Crystal & Symmetry & System & Theory & Remark & Result \\
\hline
amorphous Ti84S16 oxide & - & - & ML-r²SCAN & a learned potential made the glass & zero-frequency dielectric constant 24 \\
Ba3Hf on amorphous SiO2 & - & - & ML-r²SCAN & a learned potential made the glass; this method failed a lab check & effective gate work function φ$_m$,eff 2.8 eV \\
Ge5 Ir8 Li3 Si3 Ta8 & Cm & - & ML-r²SCAN & - & shear modulus 95 GPa \\
Ru(10$\bar{1}$1)/single-layer SnS$_2$ junction & - & - & ML-r²SCAN+rVV10 with HSE06 band edges & this method failed a lab check & electron barrier height 0.8 eV \\
Os(0001)/Mo$_5$Si$_3$(101) (W5Si3 structure) stack & - & - & ML-r²SCAN+rVV10 & this method failed a lab check & work of separation W$_{sep}$ 5.0 J m-2 \\
amorphous 43.9Al$_2$O$_3$·27.3MgO·18.7SiO$_2$·10.1TiO$_2$ & - & - & an ML model of a learned potential & - & mass density 2.8 g/cc \\
β-(Al$_{0.625}$Ga$_{0.375}$)$_2$O$_3$/β-(In$_{0.125}$Ga$_{0.875}$)$_2$O$_3$ heterojunction grown on β-Al$_{0.5}$Ga$_{1.5}$O$_3$(010) & - & - & an ML model of a dielectric-dependent hybrid with spin–orbit coupling & this method failed a lab check & valence band offset (β-Al$_{1.25}$Ga$_{0.75}$O$_3$ relative to β-In$_{0.25}$Ga$_{1.75}$O$_3$) -0.1 eV \\
P6/mmm LaCu2(10-10) on Pm-3m NdHg(110) & - & - & ML-r²SCAN+rVV10 & this method failed a lab check & work of separation W$_{sep}$ 2.4 J m-2 \\
amorphous Mo$_{62}$La$_{20}$P$_{18}$ & - & - & ML-r²SCAN & a learned potential made the glass & formation energy per atom -0.1 eV per atom \\
Cu1 Ga1 O2 & R$\bar{3}$m & copper-site nickel & ML-HSE06 & further charges may be stable & (0/−1) charge transition level above the VBM 2.3 eV \\
C7 Ta3 Y4 & R$\bar{3}$m & (01$\bar{1}$5) face & an ML model of the study of adsorption in HSE06+D4 (starting from r²SCAN's structures) & - & adsorption energy of hydrogen from HSE06 with the D4 dispersion correction -1.6 eV \\
CuPd(110)/K-terminated KMgF$_3$(001) (cubic perovskite structure) stack & - & - & ML-r²SCAN+rVV10 with HSE06 band edges & - & electron barrier height 5.6 eV \\
Mn3Nb2Al3Cu30Pd2 & I4/mmm & - & ML-r²SCAN & - & ΔE$_f$ -0.1 eV per atom \\
ZrO$_2$/largely disordered NiZr interface & - & - & ML-r²SCAN & a learned potential made the glass & unrelaxed interfacial separation energy per unit area 4.2 J m-2 \\
C$_8$H$_9$F$_8$N$_4$NiP & C2/c & - & ML-r²SCAN+rVV10 & - & effective mass (holes) 7 m0 \\
Al0.0625Ga0.9375Sb/GaAs0.0625Sb0.9375 on GaSb(001) & - & - & ML-HSE06 with spin–orbit coupling & this method failed a lab check & valence band offset (Al$_{0.0625}$Ga$_{0.9375}$Sb relative to GaAs$_{0.0625}$Sb$_{0.9375}$) 0.0 eV \\